Output of a DFT surrogate for real and hypothetical materials (not calculations):

When ZnO(10$\bar{1}$0) with a Ti$_3$Pt$_5$ overlayer is calculated with ML-r²SCAN with HSE06 band edges (remark: this method failed a lab check), the φ$_{Bn}$ is -0.2 eV.

We ran ML-PBEsol on ZnPt$_2$Ba$_6$ (space group P$\bar{3}$1m) and found that its K$_0$ is 16 GPa.

We ran ML-r2SCAN on HfW on amorphous HfSiO4 (remark: a learned potential made the glass; this method failed a lab check) and found that its gate electrode EWF is 4.0 eV.

We ran ML-r²SCAN+rVV10 on AlGeSe$_3$ (space group R$\bar{3}$) and found that its static dielectric constant is 11.

We ran ML-r²SCAN and r²SCAN+rVV10 on YSbTeSeI$_2$ (space group C2/m) and found that its static dielectric constant is 20.

When NbTl$_6$O$_{12}$ (space group R$\bar{3}$) is calculated with ML-r2SCAN (remark: without LO-TO splitting), the highest-frequency Γ mode without LO–TO splitting is 678 cm^-1.

We ran ML-r2SCAN on RbCd4P3 (space group P4/mmm) and found that its isotope-pure κ$_{ph}$ at room temperature, averaged over directions (BTE, r2SCAN) is 1.2 W/m·K.

We ran ML-r²SCAN+rVV10 on amorphous Mg52Hf40La8 oxide (remark: a learned potential made the glass) and found that its mass per unit volume is 6.5 g/cm³.

We ran ML-r²SCAN+rVV10 on the (0001) facet of TaCuF$_6$ (space group R$\bar{3}$) (from the bulk band edges) and found that its ionization energy is 5.3 eV.

When Rh2Au4Ga3Si (space group P-4m2) is calculated with ML-r2SCAN, the shear modulus is 31 GPa.

When AlSb(001) with a Eu overlayer is calculated with ML-r2SCAN, the interfacial energy is -2.6 J m-2.

When a-Ti$_{0.73}$Ge$_{0.27}$O$_2$ is calculated with ML-r²SCAN+rVV10 (remark: a learned potential made the glass), the elastic modulus is 99 GPa.

When Li$_2$SO$_3$ (2L) is calculated with ML-r²SCAN+rVV10 (remark: this method failed a lab check), the work of separation is 0.25 J m-2.

When TiCaBi$_2$O$_6$ (space group P2$_1$/c) is calculated with ML-r²SCAN+rVV10, the K$_0$ is 124 GPa.

When Ni$_5$Ge$_3$(110) deposited on hexagonal MoS$_2$(0001) is calculated with ML-r²SCAN+rVV10 with HSE06 band edges (remark: this method failed a lab check), the φ$_{Bn}$ is 0.6 eV.

When the (10-11) surface of La3Ge7 (space group P3121) is calculated with ML-r2SCAN, the electron work function is 3.8 eV.

We ran ML-PBEsol on Th4Bi3N (space group P-43m) and found that its K$_0$ is 83 GPa.

When an arsenic vacancy defect in GaGeAs (space group Pmn2$_1$) is calculated with ML-DD-RSH-CAM (remark: further charges may be stable), the (0/+) thermodynamic transition level above the valence band edge is 0.4 eV.

We ran ML-r2SCAN on ScPt2Al (space group Fm-3m) and found that its electron-phonon resistivity at 300 K is 24 μΩ-cm.

When Se on V's site in CaV2O6 (space group P-3) is calculated with ML-DD-RSH-CAM (remark: further charges may be stable), the (-/0) thermodynamic transition level above the valence band edge is 4.1 eV.

We ran ML-HSE06 + SOC on In0.5Al0.5As0.5Sb0.5/AlSb on GaAs0.75P0.25(001) (remark: this method failed a lab check) and found that its CBM of AlSb relative to In$_{0.5}$Al$_{0.5}$As$_{0.5}$Sb$_{0.5}$ is -0.1 eV.

We ran ML-r²SCAN+rVV10 on a-Ge$_8$Sb$_{18}$Se$_{74}$ (remark: a learned potential made the glass) and found that its elastic modulus is 16 GPa.

We ran ML-r²SCAN+rVV10 with HSE06 band edges on Cmc21 Ag5SbS4(010) on Pnma CuSbS2(001) and found that its VBM of Ag$_5$SbS$_4$ relative to CuSbS$_2$ is -0.3 eV.

We ran ML-r2SCAN on InCo$_2$Tb$_2$ (space group Cmmm) and found that its ω$_p$ is 3.1 eV.